Estimated by a model fitted to DFT

When a Li interstitial complexed with a H interstitial in wurtzite gallium mononitride in P6_3mc is calculated with ML-predicted HSE06 (remark: shallow levels aren't counted), the transition level above valence band (+2/0) is 2.21 eV. When substitutional Na on the Hf site complexed with substitutional C on the Hf site in monoclinic hafnium(IV) oxide in P2_1/c is calculated with estimated HSE06 (remark: shallow levels aren't counted), the transition level above valence band (0/-1) is 1.01 eV. We ran estimated HSE06 on a N interstitial complexed with substitutional Se on the O site in ordered Hf0.5Zr0.5O2 in Pc (ordered alloy structure) (remark: shallow levels aren't counted) and found that its transition level above valence band (+5/+4) is 1.14 eV. We ran ML-estimated HSE06 on a H interstitial complexed with substitutional Te on the O site in α-quartz silicon(IV) oxide in P3_221 (remark: shallow levels aren't counted) and found that its transition level above valence band (+3/+2) is 0.25 eV.